Output of a DFT surrogate (not first-principles results)

We ran ML-HSE06 + spin-orbit coupling on the GaN/In0.1875Ga0.8125N interface, (0001) orientation, at the in-plane lattice constant of Mg0.0625Zn0.9375O (remark: this method failed a lab check) and found that its hole barrier from the first layer into the second is -0.1 eV. When the In0.1875Al0.8125Sb/Al0.125Ga0.875As0.3125Sb0.6875 interface, (110) orientation, at the in-plane lattice constant of GaSb is calculated with ML-HSE06 + spin-orbit coupling (remark: this method failed a lab check), the hole barrier from the first layer into the second is -0.1 eV. We ran ML-HSE06 + spin-orbit coupling on the In0.625Ga0.375As0.625P0.375/Al0.4375Ga0.5625As0.625Sb0.375 interface, (001) orientation, at the in-plane lattice constant of InP (remark: this method failed a lab check) and found that its hole barrier from the first layer into the second is -0.3 eV. When In0.125Ga0.875As0.8125Sb0.1875/Al0.25Ga0.75As on GaSb(001) is calculated with ML-HSE06 + spin-orbit coupling (remark: this method failed a lab check), the hole barrier from the first layer into the second is 0.2 eV. We ran ML-HSE06 + spin-orbit coupling on Al0.6875Ga0.3125N/InN on GaN(0001) (remark: this method failed a lab check) and found that its hole barrier from the first layer into the second is -1.2 eV. When the AlAs0.5Sb0.5/In0.1875Al0.8125As0.3125Sb0.6875 interface, (110) orientation, at the in-plane lattice constant of Hg0.1875Cd0.8125S is calculated with ML-HSE06 + spin-orbit coupling (remark: this method failed a lab check), the hole barrier from the first layer into the second is -0.4 eV. We ran ML-HSE06 + spin-orbit coupling on In0.1875Al0.75Ga0.0625As/AlP on In0.5Al0.5P(001) (remark: this method failed a lab check) and found that its hole barrier from the first layer into the second is 0.5 eV. We ran ML-HSE06 + spin-orbit coupling on InAs/In0.375Ga0.625P on Zn0.6875Cd0.3125Se(001) (remark: this method failed a lab check) and found that its hole barrier from the first layer into the second is 0.5 eV. We ran ML-HSE06 + spin-orbit coupling on Al0.1875Ga0.8125As0.125Sb0.875/In0.1875Al0.8125As0.25Sb0.75 on GaAs0.0625Sb0.9375(001) (remark: this method failed a lab check) and found that its hole barrier from the first layer into the second is 0.3 eV. When the Si0.71875Ge0.28125/Si0.3125Ge0.6875 interface, (001) orientation, at the in-plane lattice constant of Ge is calculated with ML-HSE06 + spin-orbit coupling (remark: this method failed a lab check), the hole barrier from the first layer into the second is -0.2 eV. We ran ML-HSE06 + spin-orbit coupling on GaAs/In0.9375Al0.0625As on In0.34Al0.66As(001) (remark: this method failed a lab check) and found that its hole barrier from the first layer into the second is -0.1 eV. We ran ML-HSE06 + spin-orbit coupling on Si0.25Ge0.65625Sn0.09375/Si0.25Ge0.75 on Si(001) (remark: this method failed a lab check) and found that its hole barrier from the first layer into the second is 0.2 eV. We ran ML-HSE06 + spin-orbit coupling on In0.8125Ga0.1875As0.0625P0.9375/AlSb on InP(001) (remark: this method failed a lab check) and found that its hole barrier from the first layer into the second is -0.8 eV. When the Cd0.125Mg0.875O/Al0.0625Ga0.9375N interface, (0001) orientation, at the in-plane lattice constant of GaN is calculated with ML-HSE06 + spin-orbit coupling (remark: this method failed a lab check), the hole barrier from the first layer into the second is -0.5 eV. We ran ML-HSE06 + spin-orbit coupling on InP0.6875Sb0.3125/InAs0.625P0.375 on ZnTe(001) (remark: this method failed a lab check) and found that its hole barrier from the first layer into the second is 0.3 eV. We ran ML-HSE06 + spin-orbit coupling on Zn0.125Cd0.875S0.1875Se0.8125/InP on GaP0.0625Sb0.9375(001) (remark: this method failed a lab check) and found that its hole barrier from the first layer into the second is -0.5 eV. We ran ML-HSE06 + spin-orbit coupling on the InAs/In0.1875Al0.8125As0.5625Sb0.4375 interface, (001) orientation, at the in-plane lattice constant of In0.75Al0.25As (remark: this method failed a lab check) and found that its hole barrier from the first layer into the second is 0.1 eV. When the AlAs0.25P0.75/Al0.5625Ga0.4375As0.125P0.875 interface, (001) orientation, at the in-plane lattice constant of GaAs0.75P0.25 is calculated with ML-HSE06 + spin-orbit coupling (remark: this method failed a lab check), the hole barrier from the first layer into the second is -0.2 eV. We ran ML-HSE06 + spin-orbit coupling on the Si0.59375Ge0.28125Sn0.125/Si0.6875Ge0.3125 interface, (001) orientation, at the in-plane lattice constant of Si0.875Ge0.125 (remark: this method failed a lab check) and found that its hole barrier from the first layer into the second is 0.4 eV. When the GaSb/In0.125Al0.875Sb interface, (001) orientation, at the in-plane lattice constant of AlAs0.25Sb0.75 is calculated with ML-HSE06 + spin-orbit coupling (remark: this method failed a lab check), the hole barrier from the first layer into the second is 0.3 eV. We ran ML-HSE06 + spin-orbit coupling on the Al0.75Ga0.25Sb/In0.25Al0.375Ga0.375As interface, (001) orientation, at the in-plane lattice constant of GaSb (remark: this method failed a lab check) and found that its hole barrier from the first layer into the second is 0.2 eV. We ran ML-HSE06 + spin-orbit coupling on the In0.375Ga0.625As/Zn0.375Mg0.625S interface, (001) orientation, at the in-plane lattice constant of GaAs0.8125Sb0.1875 (remark: this method failed a lab check) and found that its hole barrier from the first layer into the second is 2.0 eV. When the In0.0625Ga0.9375As0.625P0.375/Ge interface, (110) orientation, at the in-plane lattice constant of In0.25Al0.75As is calculated with ML-HSE06 + spin-orbit coupling (remark: this method failed a lab check), the hole barrier from the first layer into the second is -0.7 eV. We ran ML-HSE06 + spin-orbit coupling on the In0.5Al0.1875Ga0.3125As/In0.5625Ga0.4375As interface, (001) orientation, at the in-plane lattice constant of GaSb (remark: this method failed a lab check) and found that its hole barrier from the first layer into the second is -0.1 eV.